# Output of a DFT surrogate for known or invented materials (not simulated directly)

Calculations on an ErH₂/ZnSe(110) Schottky contact with ML-r2SCAN with HSE06 band edges (remark: this method failed a lab check; 4f levels left out) yield an n-type barrier height of 0.4 eV. Calculations on a Ca₅Si₃/ZnO(101̄0) Schottky contact with ML-r2SCAN with HSE06 band edges (remark: this method failed a lab check) yield an n-type barrier height of -0.2 eV. With ML-r2SCAN with HSE06 band edges, we obtain for a LaZn₄/4H-SiC(0001̄) Schottky contact (remark: this method failed a lab check) an n-type barrier height of 2.3 eV. Calculations on a Mg₅Ga₂/ZnO(0001) Schottky contact with ML-r2SCAN with HSE06 band edges (remark: this method failed a lab check) yield an n-type barrier height of -0.5 eV. With ML-r2SCAN with HSE06 band edges, we obtain for WRh3 on diamond(111) (remark: this method failed a lab check) an n-type barrier height of 4.3 eV. With ML-r2SCAN with HSE06 band edges, we obtain for Mg2La on ZnO(000-1) (remark: this method failed a lab check) an n-type barrier height of -0.2 eV. Calculations on an YIn₃/c-BN(001) Schottky contact with ML-r2SCAN with HSE06 band edges (remark: this method failed a lab check) yield an n-type barrier height of 3.2 eV. Calculations on ZrOs on BeTe(110) with ML-r2SCAN with HSE06 band edges (remark: this method failed a lab check) yield an n-type barrier height of 1.4 eV. With ML-r2SCAN with HSE06 band edges, we obtain for Co2Si on GaN(10-10) (remark: this method failed a lab check) an n-type barrier height of 1.0 eV. With ML-r2SCAN with HSE06 band edges, we obtain for Sc3CoC4 on CdSe(000-1) (remark: this method failed a lab check) an n-type barrier height of -0.1 eV. Calculations on a Hf₂Ga/α-Ga₂O₃(0001) Schottky contact with ML-r2SCAN with HSE06 band edges (remark: this method failed a lab check) yield an n-type barrier height of -0.1 eV. With ML-r2SCAN with HSE06 band edges, we obtain for a PtSb/c-BN(001) Schottky contact (remark: this method failed a lab check) an n-type barrier height of 3.4 eV. Calculations on V2C on CdS(10-10) with ML-r2SCAN with HSE06 band edges (remark: this method failed a lab check) yield an n-type barrier height of 0.1 eV. Calculations on a Ti₂In₅/AlSb(110) Schottky contact with ML-r2SCAN with HSE06 band edges (remark: this method failed a lab check) yield an n-type barrier height of 1.0 eV. Calculations on NbGa3 on InGaAs2(001) with ML-r2SCAN with HSE06 band edges (remark: this method failed a lab check) yield an n-type barrier height of -0.1 eV. Calculations on a Zr₆FeAl₂/AlSb(001) Schottky contact with ML-r2SCAN with HSE06 band edges (remark: this method failed a lab check) yield an n-type barrier height of 0.8 eV.